formula & space group & case & theory & result \\
\hline
Rh$_{2}$CuSi$_{4}$ & R-3m, No. 166 & (10-11)-oriented surface & ML-BEEF-vdW, on RPBE's structures & ΔE$_{ads}$ of H* (DFT, BEEF-vdW) -0.4 eV \\
CsNaAl$_{2}$O$_{4}$ & R-3m, No. 166 & (01-15)-oriented surface & an ML model of the study of adsorption in HSE06+D4 (starting from r2SCAN's structures) & F adsorption energy (HSE06+D4) -0.3 eV \\